Estimates for ideal, clean interfaces

{"compound": "γ′-Cu3Al(100) on orthorhombic Hf3AlN(001)", "method": "surrogate r²SCAN+rVV10", "ideal work of separation (W_sep) [J/m2]": 3.1}
{"compound": "B2 TiRe(110) on rhombohedral Ni3S2(21-31)", "method": "surrogate r²SCAN+rVV10", "ideal work of separation (W_sep) [J/m2]": 3.3}
{"compound": "Fm-3m RbH(110) on F-43m AlSb(110)", "method": "surrogate r²SCAN+rVV10", "ideal work of separation (W_sep) [J/m2]": 1.2}
{"compound": "P42/mnm RuO2(110) on Fm-3m YH2(111)", "method": "surrogate r²SCAN+rVV10", "ideal work of separation (W_sep) [J/m2]": 4.3}
{"compound": "cubic Co2MnSi(211) on tetragonal TiAl3(001)", "method": "surrogate r²SCAN+rVV10", "ideal work of separation (W_sep) [J/m2]": 4}
{"compound": "orthorhombic Hf3AlN(001) on rhombohedral Bi2Te2Se(0001)", "method": "surrogate r²SCAN+rVV10", "remark": "this method failed a lab check: work of separation", "ideal work of separation (W_sep) [J/m2]": 1.7}
{"compound": "bcc V(111) on hexagonal Zr(0001)", "method": "surrogate r²SCAN+rVV10", "ideal work of separation (W_sep) [J/m2]": 4}
{"compound": "bcc Nb(110) on stannite Ag2ZnSnS4(103)", "method": "surrogate r²SCAN+rVV10", "remark": "this method failed a lab check: work of separation", "ideal work of separation (W_sep) [J/m2]": 3.1}
{"compound": "tetragonal TiAl(101) on tetragonal CuAu(001)", "method": "surrogate r²SCAN+rVV10", "ideal work of separation (W_sep) [J/m2]": 3.6}
{"compound": "Pm-3m MgAu(110) on I4/mmm La2BiO2(101)", "method": "surrogate r²SCAN+rVV10", "ideal work of separation (W_sep) [J/m2]": 1.3}
{"compound": "tetragonal Pt3Ge(101) on tetragonal MoO2(100)", "method": "surrogate r²SCAN+rVV10", "ideal work of separation (W_sep) [J/m2]": 1.4}
{"compound": "cubic Ir(110) on wurtz-stannite Cu2CdSiSe4(010)", "method": "surrogate r²SCAN+rVV10", "remark": "this method failed a lab check: work of separation", "ideal work of separation (W_sep) [J/m2]": 1.9}
{"compound": "hexagonal Ta5N6(0001) on cubic YbHg(110)", "method": "surrogate r²SCAN+rVV10", "ideal work of separation (W_sep) [J/m2]": 2.3}
{"compound": "Ti(0001) on C(0001) (graphite structure)", "method": "surrogate r²SCAN+rVV10", "remark": "this method failed its lab check", "separation work [J/m2]": 1.8}
{"compound": "Fm-3m TiN(100) on I41/amd CaCrO4(101)", "method": "surrogate r²SCAN+rVV10", "remark": "this method failed a lab check: work of separation", "ideal work of separation (W_sep) [J/m2]": 1.6}
{"compound": "anti-Ruddlesden–Popper Ca4Bi2O(001) on rhombohedral BaGeF6(01-12)", "method": "surrogate r²SCAN+rVV10", "ideal work of separation (W_sep) [J/m2]": 0.6}
{"compound": "Pm-3m TaIr3(100) on Cmc21 Ca3Ti2O7(100)", "method": "surrogate r²SCAN+rVV10", "remark": "this method failed a lab check: work of separation", "ideal work of separation (W_sep) [J/m2]": 2.9}
{"compound": "tetragonal Hf3Te2(001) on MAX-phase V2GaC(0001)", "method": "surrogate r²SCAN+rVV10", "ideal work of separation (W_sep) [J/m2]": 2.1}
{"compound": "zircon-type YVO4(100) on cubic Ca3SnO(110)", "method": "surrogate r²SCAN+rVV10", "ideal work of separation (W_sep) [J/m2]": 1}
{"compound": "P63/mmc AgCoO2(0001) on R-3m KErTe2(11-20)", "method": "surrogate r²SCAN+rVV10", "ideal work of separation (W_sep) [J/m2]": 1.6}
{"compound": "Pt3Sn(111) on MoSi2(101) (molybdenum disilicide structure)", "method": "surrogate r²SCAN+rVV10", "remark": "this method has passed no lab check, and failed one on pairs that react", "separation work [J/m2]": 3.3}
{"compound": "R-3m MoB2(10-11) on Fm-3m NdSe(100)", "method": "surrogate r²SCAN+rVV10", "ideal work of separation (W_sep) [J/m2]": 2.3}
{"compound": "rhombohedral NiS(02-21) on C15 ScNi2(111)", "method": "surrogate r²SCAN+rVV10", "ideal work of separation (W_sep) [J/m2]": 3.6}
{"compound": "anti-ThCr2Si2-type Gd2BiO2(101) on monoclinic As2Te3(001)", "method": "surrogate r²SCAN+rVV10", "remark": "this method failed a lab check: work of separation", "ideal work of separation (W_sep) [J/m2]": 1}